Estimates, from a fitted model

Columns: ML-estimated band gap [eV]; ML-estimated Young's modulus [GPa]; ML-estimated thermal conductivity [W/mK]; ML-estimated Debye θ [kelvin]
CeSi$_{0.95}$Se$_{0.05}$O$_4$, 3.00 174 7.7 480
AgBiZrSe4, 0.77 45.2 0.63 170
Cu$_2$Pb$_{0.92}$Sn$_{0.08}$O$_2$, 1.81 53 1.12 210